Machine-learning estimates, not calculations

## film of Cu₂SiSe₃(010) (Cc) on antimony trisulfide (100) (Pnma)
estimated r2SCAN+rVV10 results
work of separation: 0.34 J/m²

## film of TiRu(111) (Pm3̄m) on Ga₂AsP(100) (P4̄m2) [zincblende (110)]
estimated r2SCAN+rVV10 results
remark: this method failed a lab check: work of separation
work of separation: 3.27 J/m²

## film of barium hydride bromide (001) (P4/nmm) on zinc antimonate (100) (P4₂/mnm)
estimated r2SCAN+rVV10 results
work of separation: 0.78 J/m²

## film of LaMg₃(110) (Fm3̄m) on vanadium monoboride (010) (Cmcm)
estimated r2SCAN+rVV10 results
work of separation: 2.89 J/m²

## film of copper germanide (100) (Pmmn) on divanadium carbide (010) (Pbcn)
estimated r2SCAN+rVV10 results
work of separation: 3.53 J/m²

## film of molybdenum(100) (Im3̄m) on AlInP₂(100) (P4̄m2) [zincblende (110)]
estimated r2SCAN+rVV10 results
remark: this method failed a lab check: work of separation
work of separation: 3.61 J/m²

## film of magnesium silicon arsenide (001) (I4̄2d) on Cu₂ZnGeTe₄(001) (I4̄)
estimated r2SCAN+rVV10 results
work of separation: 1.06 J/m²

## cerium(111) on a tungsten dioxide (100) (tugarinovite structure) substrate
estimated r2SCAN+rVV10 results
remark: this method has passed no lab check, and failed one on pairs that react
work of separation: 2.62 J/m²

## film of copper(111) (Fm3̄m) on NaHoS₂(0001) (R3̄m)
estimated r2SCAN+rVV10 results
remark: this method failed a lab check: work of separation
work of separation: 0.4 J/m²

## film of hafnium carbide (100) (Fm3̄m) on Ba₂ZrS₄(001) (I4/mmm)
estimated r2SCAN+rVV10 results
remark: this method failed a lab check: work of separation
work of separation: 0.72 J/m²

## film of HgIn(101̄4) (R3̄m) on silicon carbide (100) (F4̄3m)
estimated r2SCAN+rVV10 results
remark: this method failed a lab check: work of separation
work of separation: 2.91 J/m²

## film of CaPtO₃(010) (Cmcm) on Ba₃P₄(010) (Fdd2)
estimated r2SCAN+rVV10 results
work of separation: 2.74 J/m²

## film of tungsten disilicide (001) (I4/mmm) on trinickel phosphide (110) (I4̄)
estimated r2SCAN+rVV10 results
work of separation: 3.25 J/m²

## I-42d CuAlTe2(001) on P-3m1 Mg3Sb2(10-11)
estimated r2SCAN+rVV10 results
work of separation: 0.35 J/m²

## film of platinum ditelluride (0001) (P3̄m1) on lanthanum(0001) (P6₃/mmc)
estimated r2SCAN+rVV10 results
work of separation: 2.04 J/m²

## Fm-3m HgF2(111) on R-3m TlBiTe2(0001)
estimated r2SCAN+rVV10 results
work of separation: 0.62 J/m²

## film of YPd₃(111) (Pm3̄m) on indium monotelluride (111) (Fm3̄m)
estimated r2SCAN+rVV10 results
work of separation: 2.06 J/m²

## film of thorium monophosphide (100) (Fm3̄m) on niobium(100) (Im3̄m)
estimated r2SCAN+rVV10 results
work of separation: 2.6 J/m²

## film of VIr₃(111) (Pm3̄m) on yttrium orthoferrite (110) (Pnma)
estimated r2SCAN+rVV10 results
remark: this method failed a lab check: work of separation
work of separation: 2.45 J/m²

## film of bismuth ruthenate (111) (Fd3̄m) on chromium aluminum carbide (0001) (P6₃/mmc)
estimated r2SCAN+rVV10 results
work of separation: 3.78 J/m²

## film of trititanium aluminide (202̄1) (P6₃/mmc) on molybdenum disulfide (0001) (P6₃/mmc)
estimated r2SCAN+rVV10 results
remark: this method failed a lab check: work of separation
work of separation: 1.94 J/m²

## film of neodymium diselenide (100) (P2₁/c) on BaMg₂P₂(101̄1) (P3̄m1)
estimated r2SCAN+rVV10 results
work of separation: 0.79 J/m²

## film of copper germanium telluride (010) (Imm2) on Pt₂Si₃(0001) (P6₃/mmc)
estimated r2SCAN+rVV10 results
work of separation: 1.2 J/m²

## film of BaPd(010) (Cmcm) on rubidium fluoride (100) (Fm3̄m)
estimated r2SCAN+rVV10 results
remark: this method failed a lab check: work of separation
work of separation: 0.31 J/m²

## Cmcm SrSn(010) on Fm-3m Co2MnAl(111)
estimated r2SCAN+rVV10 results
work of separation: 1.94 J/m²

## film of NbAu₂(101̄0) (P6/mmm) on palladium monogermanide (101) (Pnma)
estimated r2SCAN+rVV10 results
work of separation: 3.6 J/m²

## film of YPt₂(110) (Fd3̄m) on lead sulfide (110) (Fm3̄m)
estimated r2SCAN+rVV10 results
remark: this method failed a lab check: work of separation
work of separation: 1.53 J/m²

## film of VTc(100) (Pm3̄m) on boron nitride (110) (F4̄3m)
estimated r2SCAN+rVV10 results
remark: this method failed a lab check: work of separation
work of separation: 2.73 J/m²

## film of LiPb(101̄1) (R3̄m) on zinc germanium nitride (100) (Pna2₁)
estimated r2SCAN+rVV10 results
remark: this method failed a lab check: work of separation
work of separation: 1.92 J/m²

## film of Zr₉S₂(101) (I4₁/amd) on NbPd₃(101) (I4/mmm)
estimated r2SCAN+rVV10 results
work of separation: 4.11 J/m²

## Cu₃Au(111) on a hafnium oxide (210) (polar orthorhombic hafnia structure) substrate
estimated r2SCAN+rVV10 results
remark: this method failed a lab check: a work of adhesion's change between two substrates
work of separation: 1.04 J/m²

## R-3m PdCoO2(01-15) on Imm2 Cu2GeTe3(010)
estimated r2SCAN+rVV10 results
work of separation: 1.53 J/m²